This document contains no calculations or measurements, only machine-learned estimates of what each named method would give. Some random noise has been added.

The entry for the Fe_{Ge}–N_{i} pair in diamond-cubic Ge records the ML-DFT-HSE06 E_b (> 0 is attractive) for neutral defects as about 1.7 eV.
For As on Si's site next to Sb on Si's site in zinc-blende SiGe (F-43m, an ordered alloy), the association energy (neutral pair from neutral constituents, positive means attraction) at the ML-DFT-HSE06 level of theory is 0.73 eV.
System: the complex formed when Zr at an interstitial site joins a monovacancy with two Mg substituted in its first shell in diamond cubic Si (Fd-3m, no. 227); functional: ML-DFT-HSE06; sequential binding energy (energy with which the preformed neutral cluster holds one further neutral interstitial): 2.0 eV.
The pairing energy (neutral defects, positive if bound) that ML-DFT-HSE06 assigns to Mg on Si's site next to interstitial Ti in diamond cubic Si (Fd-3m) is 2.1 eV.
